| crystal | symmetry | system | functional | result |
|---|---|---|---|---|
| cobalt metavanadate (CoV2O6) | No. 2 | (001) face | ML-r2SCAN meta-GGA | average surface stress (f_xx + f_yy)/2 (positive in tension) 0.04 N/m |
| LaMn8Ni21Ge15 | No. 12 | - | ML-r2SCAN meta-GGA | largest atom-resolved magnetic moment 3.84 μB |
| Pd8Al2Te | No. 123 | - | ML-r2SCAN meta-GGA | stiffness coefficient c44 77.6 GPa |
| Y2MnIr3As4 | P-4m2 | - | ML-r2SCAN meta-GGA | (ρλ)_max (worst transport axis) 56 ×10⁻¹⁶ Ω m² |